Learned estimates of DFT results for possibly hypothetical materials (not simulated directly)

ML-r2SCAN+rVV10 gives amorphous Si0.46Ta0.34N0.2 (2.343 g/cc) (remark: a learned potential made the glass) an elastic modulus of 166 GPa.

ML-r2SCAN+rVV10 gives Zn0.87Si0.13 glass (remark: a learned potential made the glass) an elastic modulus of 72 GPa.

ML-r2SCAN+rVV10 gives amorphous Eu35Si24B23Ge18 oxide (remark: a learned potential made the glass) an elastic modulus of 66 GPa.

ML-r2SCAN+rVV10 gives amorphous Hf90H10 at 2.308 g/cm³ (remark: a learned potential made the glass) an elastic modulus of 93 GPa.

ML-r2SCAN meta-GGA predicts that amorphous Fe55B37Zr8 (remark: a learned potential made the glass; the modulus is about 15% above a fully relaxed glass's) has an elastic modulus of 203 GPa.

ML-r2SCAN+rVV10 gives amorphous Se0.7P0.25Ge0.05 (remark: a learned potential made the glass) an elastic modulus of 14.0 GPa.

ML-r2SCAN meta-GGA predicts that Bi0.74In0.21Al0.05 glass (remark: a learned potential made the glass; the modulus is about 15% above a fully relaxed glass's) has an elastic modulus of 30.5 GPa.

ML-r2SCAN+rVV10 predicts that amorphous Al0.57Mg0.36Ti0.07O1.35 (remark: a learned potential made the glass) has an elastic modulus of 134 GPa.

ML-r2SCAN+rVV10 gives amorphous Te0.55As0.34Co0.11 (remark: a learned potential made the glass) an elastic modulus of 22.9 GPa.

ML-r2SCAN+rVV10 gives amorphous Nb0.36Pb0.33Bi0.31O1.69 (remark: a learned potential made the glass) an elastic modulus of 42.2 GPa.

ML-r2SCAN+rVV10 gives amorphous silicon zirconium oxynitride (Si0.9Zr0.1O0.11N1.26) (remark: a learned potential made the glass) an elastic modulus of 228 GPa.

ML-r2SCAN+rVV10 gives amorphous Al65La25Ti10 oxide (remark: a learned potential made the glass) an elastic modulus of 113 GPa.

ML-r2SCAN+rVV10 predicts that amorphous Se0.48In0.27Si0.25 (remark: a learned potential made the glass) has an elastic modulus of 31.4 GPa.

ML-r2SCAN+rVV10 predicts that amorphous Se0.48Sb0.27S0.14Te0.11 (remark: a learned potential made the glass) has an elastic modulus of 19.1 GPa.

ML-r2SCAN+rVV10 predicts that amorphous Si0.59La0.32Al0.09O1.79 (remark: a learned potential made the glass) has an elastic modulus of 74 GPa.

ML-r2SCAN meta-GGA gives Cu0.68In0.22Ni0.06Si0.04 glass (remark: a learned potential made the glass; the modulus is about 15% above a fully relaxed glass's) an elastic modulus of 76 GPa.